Estimated by a model fitted to DFT

Q: What does ML-estimated HSE06 give for one Nb atom in place of a host Hf atom and an extra Fe atom between lattice sites side by side in monoclinic HfO2?
A: The E_B (neutral) is 0.33 eV.